{"compound": "SrZr2P", "space_group": "P6_3/mmc, no. 194", "method": "ML-r2SCAN meta-GGA", "phonon-limited resistivity at 300 K [μΩ cm]": 44.7}
{"compound": "Y3Ni8Cu", "space_group": "R3m", "method": "ML-GGA-PBEsol", "phonon-limited resistivity at 300 K [μΩ cm]": 37.5}
{"compound": "PrCu3Al7", "space_group": "R-3c", "method": "ML-r2SCAN meta-GGA", "phonon-limited resistivity at 300 K [μΩ cm]": 14.8}
{"compound": "Ag3Cu3AlHf14", "space_group": "P4/mmm, no. 123", "method": "ML-r2SCAN meta-GGA", "phonon-limited resistivity at 300 K [μΩ cm]": 45.7}
{"compound": "Pt4Pd6Ir8Ni3Fe3", "space_group": "P3m1, no. 156", "method": "ML-r2SCAN meta-GGA", "phonon-limited resistivity at 300 K [μΩ cm]": 26.6}
{"compound": "MnNi3", "space_group": "Pm-3m", "method": "ML-GGA-PBEsol", "phonon-limited resistivity at 300 K [μΩ cm]": 4.27}
{"compound": "BiOGa", "space_group": "P213", "method": "ML-r2SCAN meta-GGA", "phonon-limited resistivity at 300 K [μΩ cm]": 39.3}
{"compound": "Gd2ScIn3Pd6", "space_group": "C2221", "method": "ML-PBEsol with spin–orbit coupling", "phonon-limited resistivity at 300 K [μΩ cm]": 33.7}